Estimates, from a fitted model

ML-estimated volume per atom [Å³ per atom]:
Na2GeTe3 (#9) = 31.8
Fe2BSb3O12 = 11.73
Pb5CoNaO2N8H3 = 14.82
NiKHS2N4O2 = 15.74
ScGd8Te13Cl = 29.9
Pbam CaMn2O5 = 10.88
ScTaSe2O8 = 13.74
KH8C5NO4 = 9.73